UO2(C2O4)·3H2O in P2_1/c, no. 14 by ML-r2SCAN+rVV10 => average electron effective mass 31 m_e
4H-SiC–amorphous Nd0.6Sc0.4O1.29P0.14 interface by ML-r2SCAN with hybrid band edges (remark: a learned potential made the glass; this method failed a lab check; 4f levels left out) => conduction band offset (CBO, Nd0.6Sc0.4O1.29P0.14 minus 4H-SiC) 0.30 eV
InYN2 in Pna2_1, no. 33, neutral N vacancy, nitrogen chemical potential at its upper limit by ML-r2SCAN meta-GGA => energy of formation 2.12 eV
Y9Te2 in P3m1, no. 156, neutral Y vacancy, yttrium chemical potential at its upper limit by ML-r2SCAN meta-GGA => energy of formation 1.32 eV
Cd8Zn7CaS16 in P1, no. 1 by ML-r2SCANh => estimated band gap Eg 2.71 eV
ThMnRu4 in P-6m2, no. 187 by ML-r2SCAN meta-GGA => estimated band gap Eg 0.00 eV
RhHgBi2 in Cmce by ML-r2SCAN meta-GGA => K0 59 GPa
Mo5Al3 in I4/mcm, no. 140, neutral Mo vacancy, molybdenum chemical potential at its upper limit by ML-r2SCAN meta-GGA => energy of formation 2.06 eV
Ba4Cu2Sc2O9 in Fmmm by ML-r2SCAN meta-GGA => formation energy from the elements -2.70 eV per atom
amorphous aluminum scandium hafnium lanthanum oxide (Al0.7Sc0.11Hf0.12La0.07O1.56) by ML-r2SCAN+rVV10 (remark: a learned potential made the glass) => per-atom formation energy -3.41 eV per atom
AlHf4N3 in Pm-3m by ML-r2SCAN meta-GGA => formation energy from the elements -1.42 eV per atom
PaMo in Cmmm, (010) surface by ML-r2SCAN meta-GGA => specific surface energy 1.65 J/m2